Surrogate-model predictions for possibly hypothetical materials (not calculations)

non-crystalline La2O3–HfO2–ZrO2–TiO2 (38.9 mol% La2O3, 23.6 mol% HfO2, 20.8 mol% ZrO2, 16.7 mol% TiO2) was studied in ML-r2SCAN+rVV10 (remark: a learned potential made the glass), where its material density equals 6.43 g/cc.
Within ML-r2SCAN+rVV10, amorphous Mo91Ca9 oxynitride with 17% N (remark: a learned potential made the glass) is found to have a material density of 4.99 g/cc.